The following values are all machine-learning estimates of the named functional's results, rather than calculations or measurements. Some random noise has been added.

Within surrogate HSE06, the neutral-pair binding energy for one Mo atom in an interstitial position paired with Ru at an interstitial site at nearest-neighbour distance in rutile SnO2 comes to 0.5 eV.
For one Ge atom in place of a host Ti atom with an interstitial N atom as its nearest neighbour in anatase TiO2, we find the surrogate HSE06 complex binding energy (sum of the two neutral formation energies minus that of the neutral pair) to be 0.63 eV.
Density functional theory with surrogate HSE06 puts the binding energy (energy released when two neutral defects form a neutral pair) for the nearest-neighbour pair of a single S atom replacing O and the Te_O substitutional defect in SiO2 at about -0.7 eV.
The predicted pair binding energy (neutral charge states, negative if unbound) for the 1NN complex of substitutional C on the Zn site with the Pd interstitial in ZnS (F-43m), using surrogate HSE06, is 2.6 eV.
Using surrogate HSE06, we find that the pairing energy (isolated neutral defects minus neutral pair, positive if bound) for Cu at an interstitial site with an interstitial B atom as its nearest neighbour in rutile GeO2 is -0.3 eV.
For the Sb-on-Al substitution adjacent to substitutional F on the O site in Al2O3 (R-3c), the neutral-pair binding energy at the surrogate HSE06 level of theory is 1.1 eV.
Next is substitutional Cu on the Mo site and a single As atom replacing S on neighbouring sites in bulk 2H-MoS2, where surrogate HSE06 puts the binding energy (drop in energy from two distant neutral defects to one neutral pair) at 0.75 eV.
When interstitial Cr immediately neighbouring La at a site normally held by Ge in rutile GeO2 is treated with surrogate HSE06, the neutral-pair binding energy (positive when the pair is more stable than its separate neutral parts) is 4.33 eV.
Within surrogate HSE06, the neutral-pair binding energy (positive when the pair is more stable than its separate neutral parts) for Sb substituting for O in the first coordination shell of Ti at an interstitial site in bixbyite In2O3 comes to 1.8 eV.
Density functional theory with surrogate HSE06 puts the neutral-pair binding energy (positive when the pair is more stable than its separate neutral parts) for a pair of adjacent defects in monolayer MoSe2 comprising the Sb_Se substitutional defect and the V_Se defect at 1.7 eV.
In this work, the defect-defect binding energy for the Cu interstitial immediately neighbouring one W atom in an interstitial position in ZnSe (F-43m) (remark: all defects neutral) at the surrogate HSE06 level is 0.5 eV.
Going by surrogate HSE06, the defect-pair binding energy for an extra W atom between lattice sites directly beside Mo at an interstitial site in BAs (remark: all defects neutral) should be 0.9 eV.
Entry for C at an interstitial site with the V_Se defect as its nearest neighbour in zinc-blende ZnSe: surrogate HSE06 pair binding energy (neutral charge states, negative if unbound) = 4.4 eV.
